Estimates, from a fitted model

Table. ML-estimated highest phonon frequency [meV].
Cs₂KMnS₆O₆ 109
Ni₂FeH₆ 184
Ru2C 83.3
Ca₂CoMoO₆ 97.3
VReAg₃F₁₂ 87.6
CuS2I 48.6
LiMnS₂ 47.0
KN8 (Fddd) 270
NaCs2ScF6 61.4
Fe₁.₃₁Mg₀.₆₉SiO₄ 121
Sb₂ZnBr₁₂ 35.3
rhombohedral LiSiSeN (R3̄m, no. 166) 123
In₄AlGa₃O₁₂ 90.6
CrTiWO₇ 122
RbLi₃Si₆ 62.8
AgScTiS₄ 48.4
triclinic LiFeTaHO₅ (P1̄, no. 2) 196
Na₂Ta₂V₃Br₉O₉ 121
Nb2Cu2O7 111
LiCu₃(IrO₃)₂ 87.8
Ho₇Tl₀.₁In₀.₉I₁₂ 23.3
ZrFe6O11 88.4
Y₂TeBr₂ 29.0
Sr₅Re₀.₄₅Zr₂.₅₅F₂₂ 75.2